Learned estimates of DFT results

rhombohedral YBi<sub>3</sub>O<sub>6</sub> (R3c), (10-10) surface plane / ML-r²SCAN / ionization potential (IP): 5.1 eV